# Machine-learning estimates for materials that may not exist

ML-r2SCAN+rVV10 gives Nb2O5(111) (B-type pentoxide structure) with a Nb(110) overlayer (remark: this method failed a lab check) a work of separation of 2.68 J/m².
ML-r2SCAN+rVV10 predicts that SnO2(100) (rutile structure) with a Zn(0001) overlayer (remark: this method failed a lab check) has a work of separation of 0.72 J/m².